Rough figures, taken from calculations and perturbed at random.

The approximate HSE06 hybrid DFT result for the relative energy ΔE at the substitutional Si site in the third atomic layer of Si$_{0.75}$Ge$_{0.25}$ (main interface site taken as zero) of the Si/Si$_{0.75}$Ge$_{0.25}$(001) heterostructure with B replacing an interfacial Ge or Si atom (1.66 × 10¹⁴ atoms per square centimeter) (remark: the alloy is an ordered stand-in) is -0.02 eV.
System: the $\mathrm{Ca_{Ga}}$-$\mathrm{Mg_{Ga}}$ associate in gallium mononitride (GaN); functional: approximate HSE06 hybrid DFT; complex binding energy for neutral pair from neutral constituents (positive means attraction): about 0.44 eV.
Approximate HSE06 hybrid DFT predicts the E(−1/−2) - E$_{VBM}$ for the $\mathrm{Va_{Be}}$-$\mathrm{Va_{O}}$ associate in wurtzite beryllium monoxide to be about 6.09 eV.
Going by approximate HSE06 hybrid DFT, the metastable E$_{CBM}$ - E(−2/−3) for the $\mathrm{Zr_{Hf}}$-$\mathrm{Va_{Hf}}$ associate in ferroelectric orthorhombic hafnium(IV) oxide (remark: Zr_Hf–v_Hf can rearrange into a lower defect) should be 4.04 eV.
The approximate HSE06 hybrid DFT number for the metastable E$_{CBM}$ - E(+3/+2) of N on O's site in rhombohedral LaAlO3 (R-3c) is about 4.21 eV.
Within approximate HSE06 hybrid DFT, the complex binding energy for neutral pair from neutral constituents (positive means attraction) for interstitial H next to interstitial H in rutile SnO2 (P42/mnm) comes to -0.9 eV.
The approximate HSE06 hybrid DFT prediction for the highest saddle-point energy for solute jumps of vacancy-assisted diffusion of substitutional nitrogen on oxygen sites in polar orthorhombic hafnium(IV) oxide (#29, q=-1) (remark: The program warned of excitonic_instability at the lowest form or on the highest hop, so an electronic state may not be the lowest; At the highest saddle the closed shell isn't the lowest electronic state; If the spin changes on the way, to 2 unpaired electrons, the barrier in HSE06 could be as low as 3.03 eV) is 3.0 eV.
If approximate HSE06 hybrid DFT is used for the $\mathrm{F_{O}}$-$\mathrm{Hf_{Al}}$ associate in theta-aluminum(III) oxide (#12), the resulting complex binding energy for neutral pair from neutral constituents (positive means attraction) is 1.60 eV.
If approximate HSE06 hybrid DFT is used for $\mathrm{Ni_{i}}$ migration in indium monophosphide (InP) (q=0), the resulting migration barrier in all three dimensions is 1.15 eV.
Approximate r2SCAN meta-GGA | vacancy-assisted diffusion of substitutional rhenium on nickel sites in nickel (Ni) | E$_{form}$(vacancy) | 1.8 eV
Property: interfacial cleavage energy; system: Au(111) on TiO2-ended BaTiO3(001) (cubic perovskite structure) (remark: this method failed a lab check: a work of adhesion's change between two substrates); approximate r2SCAN+rVV10 value: 0.9 J m⁻².
Approximate r2SCAN+rVV10 with HSE06 band edges VBM of HfSe$_{2}$ relative to ZrSeS for the 2D heterostructure ZrSeS/hafnium diselenide (remark: this method failed a lab check: barrier for holes): about 0.61 eV.
If you need the work per unit area to separate the interface without relaxation for a film of crystalline Mo$_{3}$ZrC$_{4}$ on zirconia (remark: a learned potential made the glass), approximate r2SCAN meta-GGA gives about 1.63 J m⁻².
Applied to N on O's site next to Sc on Hf's site in HfZrO4 (Pc, an ordered alloy), approximate HSE06 hybrid DFT gives the E$_{CBM}$ - E(+2/+1) as 3.56 eV.
If approximate r2SCAN meta-GGA is used for interstitial H at the Si$_{0.5}$Ge$_{0.5}$/Si(111) interface (1.95 × 10¹⁴ atoms per square centimeter) (remark: the alloy is an ordered stand-in), the resulting interfacial segregation energy relative to bulk Si$_{0.5}$Ge$_{0.5}$ is -0.08 eV.
The entry for $\mathrm{Mo_{i}}$ migration in diamond-cubic carbon (#227, q=0) (remark: At the highest saddle the closed shell isn't the lowest electronic state) records the approximate HSE06 hybrid DFT migration barrier in all three dimensions as about 4.63 eV.
Density functional theory with approximate r2SCAN meta-GGA puts the highest saddle-point energy for solute jumps for vacancy-assisted diffusion of substitutional titanium on zinc sites in zinc-blende ZnS (#216, q=0) at about 0.86 eV.
At the approximate HSE06 hybrid DFT level, the CBM of In$_{0.5}$Al$_{0.5}$P relative to In$_{0.5}$Ga$_{0.5}$P for the interface of In$_{0.5}$Al$_{0.5}$P grown on (001) In$_{0.5}$Ga$_{0.5}$P is about 0.16 eV.
